Estimated by a model fitted to DFT

ZB InP, complex formed by titanium substituting for indium and magnesium substituting for indium
functional: ML-predicted hybrid DFT (HSE06)
binding energy Eb (positive means attraction) for neutral pair from neutral constituents: 1.33 eV

o-HfO2 [Pca21], complex formed by an interstitial beryllium atom and beryllium substituting for hafnium
functional: estimated hybrid DFT (HSE06)
binding energy Eb (positive means attraction) for (Be_Hf–Be_i)^{×} formed from Be_Hf′′ + Be_i^{••}: 2.27 eV

Si2N2O [Cmc21], complex formed by an interstitial hydrogen atom and magnesium substituting for silicon
functional: surrogate hybrid DFT (HSE06)
binding energy Eb (positive means attraction) for (Mg_Si–H_i)^{×} formed from Mg_Si′ + H_i^{•}: 1.85 eV

4H-SiC [P63mc], Nb on Si's site next to interstitial F
functional: estimated hybrid DFT (HSE06)
binding energy Eb (positive means attraction) for (Nb_Si–F_i)′ formed from Nb_Si^{×} + F_i′: 0.73 eV

wurtzite GaN [P63mc], Mn on Ga's site next to Sr on Ga's site
functional: ML-hybrid DFT (HSE06)
binding energy Eb (positive means attraction) for (Mn_Ga–Sr_Ga)^{×} formed from Mn_Ga^{•} + Sr_Ga′: 0.91 eV

β-Ga2O3 [C2/m], La on Ga's site next to W on Ga's site
functional: estimated hybrid DFT (HSE06)
binding energy Eb (positive means attraction) for (La_Ga–W_Ga)^{•} formed from La_Ga^{×} + W_Ga^{•}: 0.09 eV

diamond (C), complex formed by an interstitial hydrogen atom and substitutional lutetium
functional: estimated hybrid DFT (HSE06)
binding energy Eb (positive means attraction) for EF at the CBM: -0.5 eV

w-AlN, complex formed by a nitrogen interstitial and manganese substituting for aluminum
functional: surrogate hybrid DFT (HSE06)
binding energy Eb (positive means attraction) for EF at the CBM: -0.81 eV

HfZrO4 [Pc], complex formed by lutetium substituting for hafnium and lithium substituting for zirconium, ordered alloy structure
functional: ML-estimated hybrid DFT (HSE06)
binding energy Eb (positive means attraction) for neutral pair from neutral constituents: 1.14 eV

theta-Al2O3 [C2/m], Ni on Al's site next to a vacancy of Al
functional: surrogate hybrid DFT (HSE06)
binding energy Eb (positive means attraction) for (Ni_Al–Va_Al)^{×} formed from Ni_Al^{×} + Va_Al^{×}: 0.82 eV

bixbyite In2O3 [Ia-3], complex formed by an interstitial manganese atom and gallium substituting for indium
functional: ML-estimated hybrid DFT (HSE06)
binding energy Eb (positive means attraction) for (Ga_In–Mn_i)^{••••} formed from Ga_In^{×} + Mn_i^{••••}: 0.55 eV

zinc-blende GaP [F-43m], complex formed by sodium substituting for gallium and carbon substituting for gallium
functional: ML-estimated hybrid DFT (HSE06)
binding energy Eb (positive means attraction) for neutral pair from neutral constituents: 2.6 eV

wurtzite BeO [P63mc], complex formed by gallium substituting for beryllium and cadmium substituting for beryllium
functional: surrogate hybrid DFT (HSE06)
binding energy Eb (positive means attraction) for (Cd_Be–Ga_Be)′ formed from Cd_Be^{×} + Ga_Be′: 0.61 eV

zinc-blende SiGe, complex formed by selenium substituting for silicon and arsenic substituting for silicon, ordered alloy structure
functional: ML-predicted hybrid DFT (HSE06)
binding energy Eb (positive means attraction) for (As_Si–Se_Si)^{•••} formed from As_Si^{•} + Se_Si^{••}: -0.56 eV

zinc-blende GaAs [F-43m], complex formed by zirconium substituting for gallium and selenium substituting for arsenic
functional: ML-hybrid DFT (HSE06)
binding energy Eb (positive means attraction) for EF at midgap: -0.33 eV

beta-Si3N4 [P63/m], complex formed by a vacant silicon site and sodium substituting for silicon
functional: surrogate hybrid DFT (HSE06)
binding energy Eb (positive means attraction) for (Na_Si–Va_Si)′′′′′′′ formed from Na_Si′′′ + Va_Si′′′′: -2.83 eV

m-ZrO2, complex formed by sodium substituting for zirconium and lanthanum substituting for zirconium
functional: ML-estimated hybrid DFT (HSE06)
binding energy Eb (positive means attraction) for (La_Zr–Na_Zr)^{•} formed from La_Zr^{×} + Na_Zr^{•}: 0.78 eV

diamond cubic Si [Fd-3m], Sc on Si's site next to interstitial Na
functional: ML-predicted hybrid DFT (HSE06)
binding energy Eb (positive means attraction) for neutral pair from neutral constituents: 1.62 eV

ZrSiO4 [I41/amd], Hf on Si's site next to a vacancy of Zr
functional: estimated hybrid DFT (HSE06)
binding energy Eb (positive means attraction) for neutral pair from neutral constituents: 1.11 eV

B4 ZnO, complex formed by phosphorus substituting for zinc and hafnium substituting for zinc
functional: estimated hybrid DFT (HSE06)
binding energy Eb (positive means attraction) for (Hf_Zn–P_Zn)^{•••} formed from Hf_Zn^{••} + P_Zn^{•}: -0.62 eV

A-type La2O3, complex formed by an interstitial carbon atom and silicon substituting for lanthanum
functional: ML-predicted hybrid DFT (HSE06)
binding energy Eb (positive means attraction) for neutral pair from neutral constituents: 2.73 eV

2H-MoS2 [P63/mmc], complex formed by oxygen substituting for sulfur and aluminum substituting for molybdenum
functional: ML-predicted hybrid DFT (HSE06)
binding energy Eb (positive means attraction) for neutral pair from neutral constituents: 0.41 eV

cubic Y2O3 [Ia-3], Al on Y's site next to Sc on Y's site
functional: ML-hybrid DFT (HSE06)
binding energy Eb (positive means attraction) for (Al_Y–Sc_Y)′′ formed from Al_Y′ + Sc_Y′: 0.14 eV

h-BN, complex formed by rhenium substituting for boron and calcium substituting for boron
functional: surrogate hybrid DFT (HSE06)
binding energy Eb (positive means attraction) for (Ca_B–Re_B)^{•} formed from Ca_B′ + Re_B^{••}: 2.52 eV